Approximate values from a learned model for real and hypothetical materials

## ZrNi5C6 in C2/m, (131) surface
ML-DFT-r2SCAN results
surface energy γ: 1.24 J/m2

## Hg0.625Zn0.3125Mg0.0625Te/InSb0.1875As0.8125 heterojunction, strained to Ge (110)
ML-HSE06 + spin-orbit coupling results
remark: this method failed a lab check
VBM of Hg0.625Zn0.3125Mg0.0625Te relative to InAs0.8125Sb0.1875: 0.20 eV

## LiMgPd3In4 in P6/mmm
ML-DFT-r2SCAN results
modulus of rigidity: 34.6 GPa

## orthorhombic ZnBeTe2 in Pmn2_1, #31, fluorine incorporated on the tellurium sublattice, at the defect's most favorable μ limit
ML-r2SCAN+rVV10 with HSE06 band edges results
remark: further charges may be stable
defect formation energy at mid-gap: 2.25 eV

## orthorhombic ScSi(010)/tetragonal Na3PaF8(001) Schottky contact
ML-r2SCAN+rVV10 with HSE06 band edges results
remark: this method failed a lab check
barrier height Φ_Bn: 0.50 eV

## amorphous Zr68P18Y14 oxide
ML-DFT-r2SCAN results
remark: a learned potential made the glass
dielectric constant κ (static): 18.1

## fcc Ag, dilute-limit Si incorporation
ML-DFT-r2SCAN results
solution energy referenced to the solute's elemental chemical potential: 0.88 eV

## Ir(111)/KCl(110) interface
ML-r2SCAN+rVV10 results
remark: this method failed a lab check
work of separation: 0.52 J/m2

## β-Ga1.5Al0.5O3/β-Al0.75In0.5Ga0.75O3 heterojunction, strained to β-Al0.75Ga1.25O3 (010)
an ML model of a dielectric-dependent hybrid + spin-orbit coupling results
remark: this method failed a lab check
CBM of β-Al0.75In0.5Ga0.75O3 relative to β-Al0.5Ga1.5O3: -0.63 eV

## tetragonal Hf3Si in P4_2/n, #86, (211) facet
ML-r2SCAN+rVV10 results
electron work function: 3.84 eV

## amorphous La10Sb9As14Se67
ML-r2SCAN+rVV10 results
remark: a learned potential made the glass
Young's modulus: 20.2 GPa

## rhombohedral Sr3MgGe8 in R32, #155, (11-23) facet
ML-DFT-r2SCAN results
surface energy γ: 0.65 J/m2

## PtGa2 on an AlAs(110) substrate
ML-DFT-r2SCAN results
interface energy: 0.89 J/m2

## Mg3Ti/amorphous SiO2 stack
ML-DFT-r2SCAN results
remark: a learned potential made the glass
unrelaxed work of separation: 1.19 J/m2

## LaCo2AlO5 in C2/c
ML-DFT-r2SCAN results
ΔE_f: -2.45 eV atom⁻¹

## monoclinic CsGaH4 in P2_1/c, #14
ML-DFT-r2SCAN results
ΔE_f: -0.22 eV atom⁻¹

## Im-3m Li(110) on Im-3m K(110), fit 2
ML-r2SCAN+rVV10 results
remark: this method failed a lab check
work of separation: 0.46 J/m2

## hexagonal EuDyFe12F7 in P-6, #174, fluorine vacancy migration, path: the easiest
ML-r2SCAN on a learned potential's paths results
migration energy ΔE_m: 1.05 eV

## monoclinic SrCO3 in C2/m, #12, carbon on the strontium site
ML-DFT-HSE06 results
remark: further charges may be stable
(1+/0) thermodynamic transition level above the valence band edge: 2.36 eV

## hexagonal AgBIn2O4 in P-6m2, #187, boron vacancy defect
ML-r2SCAN with HSE06 band edges results
remark: further charges may be stable
(0/1-) thermodynamic transition level above the valence band edge: 0.63 eV

## YSc3Te6 in R-3m, interstitial H
an ML model of the study of a defect (r2SCAN+rVV10, against HSE06's band edges) results
remark: further charges may be stable
defect formation energy at mid-gap under the most favorable growth conditions: 1.59 eV

## amorphous Si0.52La0.32B0.16O0.573N0.791
ML-r2SCAN with HSE06's shift results
remark: a learned potential made the glass; this method failed a lab check
predicted E_g (Tauc): 4.14 eV

## Cs2CoAlO4 in P-3m1
ML-DFT-r2SCAN results
effective mass of holes: 8.0 mₑ

## rhombohedral Y6MoO12 in R-3, #148, (21-34) facet, from the bulk band edges
ML-DFT-r2SCAN results
VBM depth below vacuum: 5.74 eV